| Compound | Space group | System | Functional | Remark | Result |
|---|---|---|---|---|---|
| MgTe | F-43m, No. 216 | lithium-for-magnesium substitution | ML-r2SCAN+rVV10 with HSE06 band edges | further charges may be stable | acceptor ionization energy (−/0) 0.79 eV |
| Cs2K2PdO4 | C2/m, No. 12 | - | ML-r2SCAN meta-GGA | - | CBM effective mass 12.5 m₀ |